# Output of a DFT surrogate for real and hypothetical materials (not simulated directly)

With ML-r²SCAN+rVV10, we obtain for bilayer VGeTe3 (remark: this method failed a lab check) an energy per unit area required to separate the layers of 0.30 J m⁻².

Calculations on the AlTe bilayer with ML-r²SCAN+rVV10 (remark: this method failed a lab check) yield an energy per unit area required to separate the layers of 0.21 J m⁻².

With ML-r²SCAN+rVV10, we obtain for the CuSeS bilayer (remark: this method failed a lab check) an energy per unit area required to separate the layers of 0.45 J m⁻².

With ML-r²SCAN+rVV10, we obtain for the Nb$_2$PdTe$_6$ bilayer (remark: this method failed a lab check) an energy per unit area required to separate the layers of 0.36 J m⁻².